# Learned estimates of DFT results for real and hypothetical materials

ML-r2SCAN run on VAu4Al4 (#194), v(Al)^{0} center, under aluminum-rich conditions finished: E_form = 1.36 eV
ML-r2SCAN+rVV10 run on AlGa4Sb5 (R3m), neutral Al vacancy, Al-rich finished: E_form = 2.31 eV
ML-r2SCAN run on Sr3PtIn5 (P-62m), neutral Sr vacancy, Sr-rich finished: E_form = 2.57 eV
ML-r2SCAN run on La2NiO5 (#7), V(O)^{0} center, under oxygen-rich conditions finished: E_form = 0.88 eV
ML-r2SCAN run on NbCoB2 (#62), V(Nb)^{0} center, under niobium-rich conditions finished: E_form = 3.95 eV
ML-r2SCAN+rVV10 run on Na2LuBr5 (#5), V(Br)^{0} center, under bromine-rich conditions finished: E_form = 3.95 eV
ML-r2SCAN run on Ba8Ca2Mg (#12), V(Mg)^{0} center, under magnesium-rich conditions finished: E_form = 0.43 eV
ML-r2SCAN run on FeZr4Se8 (#164), V(Fe)^{0} center, under iron-rich conditions finished: E_form = -0.18 eV
ML-r2SCAN run on Pt2ZnIrAl4 (#166), V(Zn)^{0} center, under zinc-rich conditions finished: E_form = -0.40 eV
ML-r2SCAN run on Sc5As3 (#62), V(Sc)^{0} center, under scandium-rich conditions finished: E_form = 1.31 eV
ML-r2SCAN run on TaFe2AlC2 (#194), V(C)^{0} center, under carbon-rich conditions finished: E_form = 0.79 eV
ML-r2SCAN run on K3MoO5 (#164), V(K)^{0} center, under potassium-rich conditions finished: E_form = 3.75 eV
ML-r2SCAN run on AgAlS2 (silver aluminum sulfide) (#161), V(Ag)^{0} center, under silver-rich conditions finished: E_form = 0.77 eV
ML-r2SCAN run on C4H18N2O9P2 (#9), V(H)^{0} center, under hydrogen-rich conditions finished: E_form = 1.84 eV
ML-r2SCAN+U run on Ni2As2O7 (P21/c), neutral As vacancy, As-rich finished: E_form = 8.07 eV
ML-r2SCAN+U run on SrYBO4 (#11), V(Sr)^{0} center, under strontium-rich conditions finished: E_form = 9.39 eV